ML estimates for possibly hypothetical materials (not first-principles results)

ML-r2SCAN run on LaYO5 in P21/c finished: hole effective mass = 2.94 m_e